formula; theory; remark; result
Si0.6875Ge0.3125/Si0.78125Ge0.21875 on GaAs(110); ML-HSE06 with spin–orbit coupling; this method failed a lab check; CBO (Si0.78125Ge0.21875 − Si0.6875Ge0.3125) -0.05 eV
In0.5Al0.5As0.3125P0.6875/In0.125Al0.875As on InP(001); ML-HSE06 with spin–orbit coupling; this method failed a lab check; CBO (In0.125Al0.875As − In0.5Al0.5As0.3125P0.6875) -0.01 eV